Estimates for ideal, clean interfaces

Ag(110) on an InGaSb2(112) [zincblende (110)] substrate by estimated r2SCAN+rVV10 (remark: this method failed a lab check: work of separation) → work per unit area to separate the interface into two free surfaces 1.14 J/m²
FeF2(001) on a Na2O(111) substrate by estimated r2SCAN+rVV10 → work per unit area to separate the interface into two free surfaces 1.43 J/m²